Machine-learning estimates for known or invented materials (not calculations):

Mg2AgIn (space group P4/mmm, No. 123) was studied in ML-r2SCAN meta-GGA, where its plasma frequency equals 8.08 eV.